{"compound": "H2NaPSe2", "space_group": "C2/c, #15", "method": "ML-r²SCAN", "r2SCAN gap without the coupling [eV]": 2.4}
{"compound": "Cl8CsIn2K", "space_group": "I-4, #82", "method": "ML-r²SCAN", "r2SCAN gap without the coupling [eV]": 4.3}
{"compound": "BiCa2O6Rh", "space_group": "Cc, #9", "method": "ML-r²SCAN", "r2SCAN gap without the coupling [eV]": 0.5}
{"compound": "MgSO4·H2O", "space_group": "C2/c", "method": "ML-r²SCAN", "r2SCAN gap without the coupling [eV]": 6.7}
{"compound": "Be5P4Sr", "space_group": "P-3m1, #164", "method": "ML-r²SCAN", "r2SCAN gap without the coupling [eV]": 0.7}
{"compound": "CuS16TlZn14", "space_group": "P-4m2, #115", "method": "ML-r²SCAN", "r2SCAN gap without the coupling [eV]": 0.7}
{"compound": "Si64Zn", "space_group": "P-43m, #215", "method": "ML-r²SCAN", "r2SCAN gap without the coupling [eV]": 0.5}
{"compound": "Cl4Fr3K", "space_group": "Cmmm, #65", "method": "ML-r²SCAN", "r2SCAN gap without the coupling [eV]": 4.9}
{"compound": "C14H15ClAs4O4", "space_group": "P-1, #2", "method": "ML-r²SCAN", "r2SCAN gap without the coupling [eV]": 3.4}
{"compound": "Hg3P3Y", "space_group": "P6_3/mmc, #194", "method": "ML-r²SCAN", "r2SCAN gap without the coupling [eV]": 0.3}
{"compound": "C26H38N4O8P2", "space_group": "P-1, #2", "method": "ML-r²SCAN", "r2SCAN gap without the coupling [eV]": 3.6}
{"compound": "C12H12At3N2Sb", "space_group": "P-1, #2", "method": "ML-r²SCAN", "r2SCAN gap without the coupling [eV]": 2.1}
{"compound": "Hf2O5Te2Y2", "space_group": "I4/mmm, #139", "method": "ML-r²SCAN", "r2SCAN gap without the coupling [eV]": 1.5}
{"compound": "K2Ti6O13 (potassium hexatitanate)", "space_group": "C2/m, #12", "method": "ML-r²SCAN", "r2SCAN gap without the coupling [eV]": 3.3}
{"compound": "Cl7Nb3S", "space_group": "P-3m1, #164", "method": "ML-r²SCAN", "r2SCAN gap without the coupling [eV]": 1.0}
{"compound": "LaF3 (lanthanum fluoride)", "space_group": "Pm-3m, #221", "method": "ML-r²SCAN", "r2SCAN gap without the coupling [eV]": 7.2}